Learned estimates of DFT results for possibly hypothetical materials

When the (10-11) face of GaLaSi (space group No. 191) is calculated with ML-r2SCAN, the vacuum work function is 3.48 eV.

We ran ML-r2SCAN on the (100) face of BaNbO3 (space group No. 221) and found that its vacuum work function is 1.86 eV.

When the (111) face of AgS2Sc4 (space group No. 63) is calculated with ML-r2SCAN, the vacuum work function is 3.18 eV.

We ran ML-r2SCAN+rVV10 on the (12-2) face of GaSY3 (space group No. 11) and found that its vacuum work function is 3.31 eV.